Machine-learning estimates, not calculations

estimated r2SCAN+rVV10 run on WC-type ZrTe(10-10) on hexagonal NiSb(10-10) finished: ideal work of separation = 0.62 J m-2